These calculated values have been blurred a little, so none is exact.

In the approximate HSE description of C interstitial migration in Al2O3 (No. 167, corundum, charge state -2), the migration barrier (in all three dimensions) is about 2.2 eV.
If approximate r²SCAN is used for V(Cu)-mediated Ru(Cu) diffusion in Cu, the resulting migration barrier (in all three dimensions) is 1.00 eV.
In the approximate HSE description of V(Al)-mediated B(Al) diffusion in AlAs (charge state -3) (remark: The lowest form's or the saddle's largest moves, in the smaller cell and then in HSE06, add up to over 0.8 Å, so HSE06's value is less sure), the migration barrier (in all three dimensions) is about 2.8 eV.
Entry for F interstitial migration in GeO2 (No. 152, α-quartz, charge state -1): approximate r²SCAN migration barrier (along [0 0 1]) = about 0.0 eV.
Based on approximate HSE, the migration barrier (in all three dimensions) for P migration by the interstitial mechanism in GeO2 (P3121, α-quartz, charge -1) (remark: In r2SCAN a form with the displaced host atom further from the guest, or the host further rearranged, lies up to 0.3 eV below the lowest compact form) is estimated at 2.07 eV.
The approximate HSE value of the migration barrier (within the (0 0 1) plane) for vanadium interstitial migration in BeO (No. 186, wurtzite, charge state +2, unpaired electrons: 3) is about 1.8 eV.
With exchange and correlation described by approximate r²SCAN, the migration barrier (in all three dimensions) for Ni migration by the vacancy mechanism in ZrN (Fm-3m, rock-salt, on Zr's site, paired with a vacancy of Zr) is about 2.80 eV.
The value we adopt for the approximate HSE migration barrier (in all three dimensions) of V(O)-mediated C(O) diffusion in GeO2 (No. 136, rutile, charge state 0, unpaired electrons: 2) (remark: In HSE06 the form with 0 unpaired electrons is 0.08 eV lower, and its own barrier is 2.84 eV) is 2.9 eV.
